{"compound": "RaSi2S5", "space_group": "Fd-3m", "method": "ML-hybrid DFT (HSE06)", "high-frequency dielectric constant": 4.15}
{"compound": "33.3Bi2O3·46.7ZrO2·20TiO2 glass", "method": "ML-DFT (r2SCAN)", "remark": "a learned potential made the glass", "static dielectric constant ε_0": 25.9}
{"compound": "Ta2ZnP3", "space_group": "C2/m", "method": "ML-DFT (r2SCAN)", "estimated bandgap energy [eV]": 0.00}
{"compound": "Au2Y6TeSe3", "space_group": "C2/m", "method": "ML-r²SCAN+rVV10", "formation energy per atom [eV per atom]": -1.57}
{"compound": "Cs2GeO3(110) surface", "space_group": "Cmcm", "method": "ML-DFT (r2SCAN)", "E_vac − E_VBM [eV]": 3.38}
{"compound": "Cr5V7HfPuO27", "space_group": "P-1", "method": "ML-r²SCAN+U", "effective hole mass [m₀]": 10.8}
{"compound": "Ti3Zn12GaIrO19", "space_group": "Pc", "method": "ML-r²SCAN, quasi-harmonic to first order", "r²SCAN orientation-averaged coefficient of linear thermal expansion at 300 K [ppm/°C]": 4.5}
{"compound": "Ga5Y3O12", "space_group": "Ia-3d", "system": "vanadium substituting for gallium", "method": "ML-hybrid DFT (HSE06)", "remark": "further charges may be stable", "(+/0) donor level above the valence band [eV]": 3.19}
{"compound": "SnCdI4", "space_group": "C2/m", "method": "ML-r²SCAN+rVV10", "average electron effective mass [m₀]": 0.43}
{"compound": "Be3GdRa3TeH13", "space_group": "P-1", "method": "ML-DFT (r2SCAN)", "estimated bandgap energy [eV]": 2.66}
{"compound": "single-layer GeS contacted by Td-MoTe2", "method": "ML-r²SCAN+rVV10 with HSE06 band edges", "remark": "this method failed a lab check", "electron barrier height [eV]": 1.64}
{"compound": "ZrV4As3", "space_group": "Pnma", "method": "ML-DFT-PBEsol", "compression modulus [GPa]": 178}
{"compound": "Rh4Y5Se7", "space_group": "I41/a", "method": "ML-hybrid DFT (HSE06)", "estimated bandgap energy [eV]": 0.00}
{"compound": "RaCoSi4", "space_group": "Cmmm", "method": "ML-DFT (LDA)", "compression modulus [GPa]": 90}
{"compound": "Y5Se7", "space_group": "C2/m", "method": "ML-r²SCAN+rVV10", "estimated bandgap energy [eV]": 0.00}
{"compound": "Pt2CuO3", "space_group": "Cccm", "method": "ML-DFT (r2SCAN)", "average electron effective mass [m₀]": 2.21}
{"compound": "P-3m1 HfTe2(0001) on P21/c PrCuS2(001)", "method": "ML-r²SCAN+rVV10 with HSE06 band edges", "remark": "this method failed a lab check; 4f levels left out", "electron barrier height [eV]": 1.19}
{"compound": "single-layer GaS contacted by TaN (110)", "method": "ML-r²SCAN+rVV10 with HSE06 band edges", "remark": "this method failed a lab check", "electron barrier height [eV]": 1.17}
{"compound": "PdCuPb", "space_group": "Cmcm", "system": "(113) surface", "method": "an ML model of the study of adsorption in HSE06 (starting from r²SCAN's structures)", "energy of carbon adsorption with the Heyd–Scuseria–Ernzerhof (HSE06) functional [eV]": 4.00}
{"compound": "LuB3O6", "space_group": "P4332", "method": "ML-DFT (r2SCAN)", "shear modulus G [GPa]": 31.6}
{"compound": "cubic GaP (100)/zircon-type ZrSiO4 (100) heterojunction", "method": "ML-r²SCAN+rVV10 with HSE06 band edges", "valence band offset of GaP with respect to ZrSiO4 [eV]": 4.15}
{"compound": "AlMg3As13", "space_group": "P1", "method": "ML-DFT (r2SCAN)", "ε_∞ (r2SCAN)": 10.4}
{"compound": "ZrO2 covered by crystalline Nb3W, with 7 interfacial O atoms per nm²", "method": "ML-DFT (r2SCAN)", "remark": "a learned potential made the glass; this method failed a lab check", "gate electrode EWF [eV]": 4.00}
{"compound": "Ta3HfN6", "space_group": "P21/m", "method": "ML-DFT (r2SCAN)", "plasma frequency [eV]": 2.02}
{"compound": "Al4ScCsCTe2Se4", "space_group": "C2/c", "method": "ML-DFT (r2SCAN)", "estimated bandgap energy [eV]": 1.70}
{"compound": "52.7B2O3·47.3PbO glass", "method": "ML-DFT (r2SCAN)", "remark": "a learned potential made the glass", "static dielectric constant ε_0": 10.1}
{"compound": "InP/In0.125Al0.75Ga0.125As0.4375Sb0.5625 heterojunction on a (001) AlP0.6875Sb0.3125 substrate", "method": "ML-HSE06 + SOC", "remark": "this method failed a lab check", "valence band offset of InP with respect to In0.125Al0.75Ga0.125As0.4375Sb0.5625 [eV]": -0.73}
{"compound": "Mo2ErKO8(112) surface", "space_group": "Pbcn", "system": "from the bulk band edges", "method": "ML-hybrid DFT (HSE06)", "remark": "4f levels left out", "E_vac − E_VBM [eV]": 8.70}
{"compound": "C12H9Cl4NO", "space_group": "C2", "method": "ML-r²SCAN+rVV10", "shear modulus G [GPa]": 5.3}
{"compound": "SrSiN2", "space_group": "Cmce", "system": "nitrogen vacancy defect", "method": "ML-r²SCAN with HSE06 band edges", "remark": "further charges may be stable", "(+/0) donor level above the valence band [eV]": 3.09}
{"compound": "monoclinic Ni3Sn4 (001)/monoclinic Ba3As14 (010) contact", "method": "ML-r²SCAN+rVV10 with HSE06 band edges", "remark": "this method failed a lab check", "electron barrier height [eV]": 0.84}
{"compound": "Hf4FeAl", "space_group": "P4/mcc", "method": "ML-DFT (r2SCAN)", "formation energy per atom [eV per atom]": -0.17}